Machine-learning estimates for real and hypothetical materials:

With ML-r²SCAN, we obtain for a (015)-oriented Mo3Ge2Sb4 surface [Immm] a surface energy γ of 1.19 J/m2.
Calculations on LiYTeSe [P3m1] with ML-r2SCAN+rVV10 yield an estimated VBM–CBM gap of 1.95 eV.
Calculations on the (100) surface of TaSi64 [P-43m] with ML-RPBE yield a ΔE_N (RPBE) of -0.55 eV.
Calculations on a (001)-oriented Hf8C3N4 surface [C2/m] with ML-PBEsol yield an E_vac − E_F of 3.24 eV.
With ML-r²SCAN, we obtain for Mo3Ba deposited on hafnium oxide (remark: a learned potential made the glass; this method failed a lab check) an effective gate work function φ_m,eff of 3.28 eV.
Calculations on Sm3Mg2Sc [P4/mmm] with ML-r²SCAN (remark: 4f levels left out) yield an estimated VBM–CBM gap of 0.00 eV.
Calculations on Ga10SnTe4Se2S8 [P-1] with ML-HSE06 yield an estimated VBM–CBM gap of 2.15 eV.
Calculations on iron(110) deposited on orthorhombic perovskite-type lanthanum scandate (001) with ML-r2SCAN+rVV10 (remark: this method failed a lab check) yield a work of separation of 1.84 J/m2.
Calculations on LiSr4Mo2N7 [P2/c] with ML-r²SCAN yield a hole effective mass m_p* of 3.7 m0.
With ML-r2SCANh, we obtain for AgZn2AlSe4 [I-42m] a low-frequency dielectric constant of 8.8.
With ML-r²SCAN, we obtain for Al5Cr3CoNiRh [P4/mmm] an estimated VBM–CBM gap of 0.00 eV.
Calculations on R3m GeTe(11-20) on Pnnm FeP2(101) with ML-r2SCAN+rVV10 with HSE06 band edges yield a ΔE_v (GeTe relative to FeP2) of 0.62 eV.
With ML-r²SCAN, we obtain for MnZr deposited on alumina, with 4.5 interfacial O atoms per nm² (remark: a learned potential made the glass; this method failed a lab check) an effective gate work function φ_m,eff of 3.68 eV.
Calculations on Rb13Nb2In6As10 [P-1] with ML-r2SCAN+rVV10 yield a modulus of rigidity (G) of 7.9 GPa.
With ML-r²SCAN, we obtain for La9Zn9CuSn8 [Cmcm] a free-carrier plasma frequency of 1.60 eV.
Calculations on a film of Al0.5Ti0.5O1.5N0.17 on 1L-MoS2 with ML-r2SCAN with hybrid band edges (remark: a learned potential made the glass; this method failed a lab check) yield a conduction band discontinuity (Al0.5Ti0.5O1.5N0.17 minus MoS2) of 0.94 eV.